Approximate values from a learned model for possibly hypothetical materials (not simulated directly).

crystal & symmetry & system & method & result \\
\hline
NbCa6SiC8O24 & No. 19 & - & ML-r²SCAN & elastic constant C33 112 GPa \\
KCa12Ge4O18(SO4)2F & R-3m & at 300 K & ML-r²SCAN & four-phonon percentage of the total scattering rate of heat-carrying phonons 14 \\